Estimated by a model fitted to DFT

We ran ML-HSE06 on an As–Ni defect pair (As_Hf–Ni_i) in o-HfO2 (No. 29) and found that its binding energy for (As_Hf–Ni_i)^{-} from As_Hf^{-} + Ni_i^{0} (energy released on pairing) is 1 eV.